formula, symmetry, case, theory, remark, result
Si0.62Ti0.25Ta0.13O1.714N0.234 glass, -, -, ML-r²SCAN, a learned potential made the glass, estimated gap with tail states 2.49 eV
triclinic Ti6H12N6O10Zn, P-1, -, ML-HSE, -, estimated band gap 3.64 eV
hexagonal TiMo2C3 (titanium molybdenum carbide), P-6m2, (0001) face, ML-r²SCAN, -, surface energy 3.66 J/m²
cubic Ca3Lu2Si3O12, Ia-3d, "one calcium and one lutetium atom with their lattice sites swapped, charge: 0", ML-r²SCAN, -, energy to exchange two nearby atoms 1.35 eV
tetragonal SrCaZnN2 (strontium calcium zinc nitride), I4mm, -, ML-r²SCAN, -, mean electron mass 0.88 electron masses
monoclinic VNi6Rh2 intermetallic, C2/m, -, ML-r²SCAN, -, energy of formation -0.10 eV per atom
monoclinic YGa3IrPbO10, P21/c, -, ML-HSE, -, estimated band gap 1.28 eV
tetragonal ordered Ba0.5Sr0.5Al2SnGe, I4/mmm, -, ML-PBEsol + SOC, -, resistivity at 300 K 58 μΩ cm